Surrogate-model predictions

| Formula | Theory | Remark | Work of separation W_sep [J/m^2] |
|---|---|---|---|
| film of LaRh₂(111) (Fd3̄m) on HfSe₃(001) (P2₁/m) | ML-predicted r2SCAN+rVV10 | this method failed a lab check: work of separation | 1.89 |
| P63/mmc Pt2Si3(0001) on I-42d MgSiAs2(110) | ML-predicted r2SCAN+rVV10 | this method failed a lab check: work of separation | 1.58 |
| film of AgAlTe₂(101) (I4̄2d) on BeSe(110) (F4̄3m) | ML-predicted r2SCAN+rVV10 | - | 0.22 |
| film of Co₂Si(100) (Pnma) on Cs₂SnCl₆(100) (Fm3̄m) | ML-predicted r2SCAN+rVV10 | this method failed a lab check: work of separation | 0.55 |
| film of LiZn(111) (Fd3̄m) on MgI₂(0001) (P3̄m1) | ML-predicted r2SCAN+rVV10 | this method failed a lab check: work of separation | 0.3 |
| Fm-3m LaH2(111) on Pnma Ru4Si3(001) | ML-predicted r2SCAN+rVV10 | - | 2.45 |
| film of CsAu(100) (Pm3̄m) on Al₂O₃(100) (C2/m) | ML-predicted r2SCAN+rVV10 | - | 0.35 |
| film of Ta₅B₆(111) (Cmmm) on Ti₃InN(100) (Pm3̄m) | ML-predicted r2SCAN+rVV10 | - | 3.74 |
| C2/m NbTe2(20-1) on P-4m2 CdZnTe2(100) [zincblende (110)] | ML-predicted r2SCAN+rVV10 | this method failed a lab check: work of separation | 0.24 |
| film of Cu₃Ge(001) (Pmmn) on Ir₃Si(001) (I4/mcm) | ML-predicted r2SCAN+rVV10 | - | 3.95 |
| film of NdZn(110) (Pm3̄m) on InNbO₄(110) (P2/c) | ML-predicted r2SCAN+rVV10 | this method failed a lab check: work of separation | 2.39 |
| film of MoS₂(0001) (R3m) on SrCl₂(111) (Fm3̄m) | ML-predicted r2SCAN+rVV10 | - | 0.21 |
| Fm-3m NaBr(110) on P4/nmm LaOCl(001) | ML-predicted r2SCAN+rVV10 | - | 0.32 |
| film of Y₂C(0001) (R3̄m) on LaZn₅(0001) (P6/mmm) | ML-predicted r2SCAN+rVV10 | - | 2.57 |
| film of FePt(001) (P4/mmm) on Ga₂O₃(100) (C2/m) | ML-predicted r2SCAN+rVV10 | this method failed a lab check: work of separation | 1.12 |
| film of Pd₁₆S₇(110) (I4̄3m) on SrCuAs(101̄0) (P6₃/mmc) | ML-predicted r2SCAN+rVV10 | this method failed a lab check: work of separation | 1.82 |
| film of Ag₂BaGeS₄(110) (I4̄2m) on ZrO₂(111) (Fm3̄m) | ML-predicted r2SCAN+rVV10 | - | 0.51 |
| film of Ti₂GaC(0001) (P6₃/mmc) on Cs(100) (Im3̄m) | ML-predicted r2SCAN+rVV10 | - | 0.8 |
| film of Ti₅Se₄(100) (I4/m) on BaHI(001) (P4/nmm) | ML-predicted r2SCAN+rVV10 | this method failed a lab check: work of separation | 0.2 |
| Pm-3n W(100) on Pnma HfSi(110) | ML-predicted r2SCAN+rVV10 | - | 4.87 |
| film of Ca(111) (Fm3̄m) on CuS(0001) (P6₃/mmc) | ML-predicted r2SCAN+rVV10 | - | 4.5 |
| Fm-3m TiN(100) on I4/m Ba2CaWO6(001) | ML-predicted r2SCAN+rVV10 | this method failed a lab check: work of separation | 2.2 |
| Fm-3m SnTe(111) on Fm-3m HfO2(110) | ML-predicted r2SCAN+rVV10 | - | 0.6 |
| BaO-ended BaTiO₃(001) (cubic perovskite type) with an Ag(111) overlayer | ML-predicted r2SCAN+rVV10 | this method failed a lab check: a work of adhesion's change between two substrates | 0.61 |
| film of NaBr(100) (Fm3̄m) on LiZnP(110) (F4̄3m) | ML-predicted r2SCAN+rVV10 | - | 0.29 |
| film of Hf₅Te₄(100) (I4/m) on V(111) (Im3̄m) | ML-predicted r2SCAN+rVV10 | - | 2.49 |
| film of RuO₂(101) (P4₂/mnm) on WSi₂(001) (I4/mmm) | ML-predicted r2SCAN+rVV10 | - | 3.24 |
| film of CuAl₂(211) (I4/mcm) on RbNdS₂(101̄4) (R3̄m) | ML-predicted r2SCAN+rVV10 | this method failed a lab check: work of separation | 0.84 |
| film of K₂PdCl₆(111) (Fm3̄m) on Sc₂O₂S(0001) (P6₃/mmc) | ML-predicted r2SCAN+rVV10 | - | 0.48 |
| film of Ru(0001) (P6₃/mmc) on Ag(110) (Fm3̄m) | ML-predicted r2SCAN+rVV10 | - | 2.81 |
| film of SrNb₄O₆(001) (P4/mmm) on KErTe₂(101̄4) (R3̄m) | ML-predicted r2SCAN+rVV10 | this method failed a lab check: work of separation | 0.99 |
| film of Zr(101̄1) (P6₃/mmc) on TaC(100) (Fm3̄m) | ML-predicted r2SCAN+rVV10 | - | 3.82 |